# Approximate values from a learned model (not first-principles results)

Formula & Space group & System & Theory & Result \\
\hline
Tm$_{2}$GeO$_{4}$(OH)$_{2}$ & No. 15 & - & ML-HSE06 & electronic part of the polarisability (α$_{el}$) 11.9 Å³ per formula unit \\
CuGeF$_{6}$ & No. 2 & at 300 K & ML-r2SCAN & lattice thermal conductivity κ$_{L}$ for 100 nm grains 4.01 W/mK \\
MgTe$_{0.375}$S$_{0.625}$/Sn$_{0.03125}$Ge$_{0.96875}$ interface, pseudomorphic on GaAs(110) & - & - & ML-HSE06+SOC & predicted band gap E$_{g}$ of the first layer 2.23 eV \\
Y2CoAgAl6 & P4mm & - & ML-r2SCAN & imaginary dielectric function ε$_{2}$ (interband only) at 2 eV 22.4 \\
Sc$_{5}$SbTe$_{6}$ & No. 12 & - & ML-r2SCAN+rVV10 & C$_{33}$ 90 GPa \\
TlCaVO$_{4}$ & No. 62 & - & ML-r2SCAN & volume per atom 15.6 Å³/atom \\
Gd$_{2}$YMg$_{3}$Ga$_{4}$Ge$_{6}$Au$_{5}$ & No. 166 & - & ML-r2SCAN & hydrostatic bulk modulus 82 GPa \\
InTl(BO$_{3}$)$_{2}$ & No. 148 & at 300 K & ML-r2SCAN & 50% quantile of the κ$_{L}$-weighted phonon frequency distribution 62.4 1/cm \\